Surrogate-model predictions for real and hypothetical materials (not first-principles results)

With ML-r2SCAN, we obtain for the (210) AuCsGe<sub>2</sub>I<sub>6</sub> surface (space group Pa-3, no. 205) a specific surface energy of 0.1 J m⁻². With ML-r2SCAN, we obtain for germanium ditelluride (space group P4<sub>2</sub>/nmc, no. 137) an incompressibility of 19 GPa. With ML-r2SCAN+rVV10 with HSE06 band edges, we obtain for Fm-3m KF(100) on Fdd2 Au2O3(010) a valence band offset of KF with respect to Au<sub>2</sub>O<sub>3</sub> of -2.3 eV. With an ML model of the study of adsorption in HSE06 (starting from r2SCAN's structures), we obtain for a (112)-oriented surface of WNbIn intermetallic (space group P4/mmm, no. 123) a ΔE_O* (HSE06) of -1.9 eV. Calculations on the single-layer germanium selenide/ruthenium(11-20) interface with ML-r2SCAN+rVV10 yield an unrelaxed separation energy per unit area of 5.0 J m⁻². Calculations on potassium barium hydride (K<sub>5</sub>BaH<sub>7</sub>) (space group Cmcm, no. 63) with ML-r2SCAN yield a m<sub>e</sub>* of 0.9 m₀. With ML-r2SCAN+rVV10, we obtain for non-crystalline Ba<sub>0.51</sub>Bi<sub>0.49</sub>O<sub>1.25</sub> (remark: a learned potential made the glass) an E<sub>form</sub> of -2.1 eV/atom. Calculations on rubidium lithium iodide (Rb<sub>3</sub>LiI<sub>4</sub>) (space group P4/nmm, no. 129) with ML-HSE06 yield a predicted E<sub>g</sub> of 4.7 eV.